Surrogate-model predictions

| crystal | symmetry | case | functional | remark | result |
|---|---|---|---|---|---|
| 4H-SiC | - | interstitial F beside an Al atom occupying a Si site | surrogate HSE06 | shallow levels aren't counted | energy of the 0/-2 transition above the valence band top 1.59 eV |
| hexagonal La2O3 | - | nearest-neighbour configuration of one Fe atom in an interstitial position and one Ge atom in place of a host La atom | ML-HSE06 | shallow levels aren't counted | +5/+4 level, VBM-referenced 0.86 eV |
| α-quartz SiO2 | - | nearest-neighbour configuration of the Hf-on-Si substitution and Se occupying one O site | ML-HSE06 | shallow levels aren't counted | position of the -1/-2 level above the VBM 7.27 eV |
| polar orthorhombic HfO2 | - | W_Hf-C_i complex | ML-HSE06 | shallow levels aren't counted | transition level above valence band (+6/+5) 2.15 eV |
| c-Si | - | 1NN complex of one P atom in place of a host Si atom with a single Cu interstitial | ML-predicted HSE06 | shallow levels aren't counted | (+2/+1) level measured from the valence band maximum 0.53 eV |
| wurtzite GaN | - | Ba on Ga's site next to Si on Ga's site | ML-HSE06 | shallow levels aren't counted | thermodynamic +1/0 level above the valence band 0.74 eV |
| zinc-blende SiGe | F-43m | one Se atom in place of a host Ge atom as a nearest neighbour of C substituting for Si, an ordered alloy | surrogate HSE06 | shallow levels aren't counted | transition level above valence band (+2/+1) 0.1 eV |
| wurtzite AlN | P63mc | first-neighbour pair formed by Sb occupying one Al site and O occupying one N site | ML-predicted HSE06 | shallow levels aren't counted | transition level above valence band (-1/-3) 5.56 eV |